Machine-learning estimates, not calculations

1. P63/mmc Zr3Al3C5(0001) on Pnma Sb2Se3(100): ML-predicted r2SCAN+rVV10 (remark: this method failed a lab check: work of separation) work of separation 1.51 J/m²
2. Pmmn TaNi3(001) on R-3c InF3(0001): ML-predicted r2SCAN+rVV10 (remark: this method failed a lab check: work of separation) work of separation 1.26 J/m²